Output of a DFT surrogate for materials that may not exist (not calculations).

ML-r2SCAN+rVV10 run on GaRhS [P2₁3], (201)-oriented surface finished: ionization potential (IP) = 5.01 eV
ML-r2SCAN+U run on GaLaO₃ [Cmce], (110)-oriented surface finished: ionization potential (IP) = 6.06 eV
ML-r2SCAN+rVV10 run on Cd₂Mg₂TeSe₃ [Pmn2₁], (010)-oriented surface finished: ionization potential (IP) = 6.14 eV
ML-r2SCAN+rVV10 run on Na₃P₄ [R3̄c], (112̄0)-oriented surface finished: ionization potential (IP) = 3.34 eV
ML-r2SCAN+U+rVV10 run on NiN₂O₆ [Pa3̄], (111)-oriented surface finished: ionization potential (IP) = 7.87 eV
ML-r2SCAN+rVV10 run on SrBaAsI [R3m], (011̄8)-oriented surface finished: ionization potential (IP) = 3.61 eV
ML-r²SCAN run on Sn₄CoK₃ [Pmmn], (001)-oriented surface finished: ionization potential (IP) = 2.29 eV
ML-r²SCAN run on AlGe2VO8 [Cmmm], (081) surface finished: ionization potential (IP) = 7.69 eV
ML-r²SCAN run on Ag₂SiO₃ [P6₃/mmc], (0001)-oriented surface finished: ionization potential (IP) = 5.01 eV
ML-r2SCAN+rVV10 run on Sr₂O₂F₂ [C2/m], (110)-oriented surface finished: ionization potential (IP) = 4.72 eV
ML-r²SCAN run on Ga₂CaSi₂O₈ [P3̄c1], (0001)-oriented surface finished: ionization potential (IP) = 5.39 eV
ML-r²SCAN run on LiCa3GaAs2S2 [P2/m], (100) surface finished: ionization potential (IP) = 3.78 eV
ML-r²SCAN run on CuK₃Te [Cmcm], (041)-oriented surface finished: ionization potential (IP) = 2.63 eV
ML-r2SCAN+rVV10 run on CdSbAs [C2], (30-2) surface finished: ionization potential (IP) = 4.74 eV
ML-r2SCAN+rVV10 run on SnAcO₃ [Pnma], (101)-oriented surface finished: ionization potential (IP) = 4.14 eV
ML-r2SCAN+rVV10 run on RuTeO [P2₁3], (110)-oriented surface finished: ionization potential (IP) = 4.91 eV
ML-r²SCAN run on Nb₂TaN₅ [Cmc2₁], (010)-oriented surface finished: ionization potential (IP) = 5.99 eV
ML-r2SCAN+U run on double perovskite WNiCa₂O₆, (010)-oriented surface finished: ionization potential (IP) = 6.42 eV
ML-r²SCAN run on GaInZnO₄ [Cmcm], (041)-oriented surface finished: ionization potential (IP) = 6.42 eV
ML-r²SCAN run on CrAlZnS₄ [Imma], (001)-oriented surface finished: ionization potential (IP) = 6.17 eV
ML-r2SCAN+rVV10 run on SiAs4O12 [P21/c], (111) surface finished: ionization potential (IP) = 8.33 eV
ML-r2SCAN+rVV10 run on NbBiO₅ [P2₁/c], (010)-oriented surface finished: ionization potential (IP) = 7.62 eV
ML-r2SCAN+rVV10 run on Sr₄TeS₃ [R3m], (112̄0)-oriented surface finished: ionization potential (IP) = 4.46 eV
ML-r²SCAN run on HfSi₂N₄ [Pnma], (101)-oriented surface finished: ionization potential (IP) = 5.59 eV